Estimates from a network trained on simulations for known or invented materials:

| Compound | Space group | Case | Method | E_surf [J m-2] |
|---|---|---|---|---|
| antimony oxysulfide (Sb2OS2) | Pnma | (100) facet | ML-r2SCAN+rVV10 | 0.24 |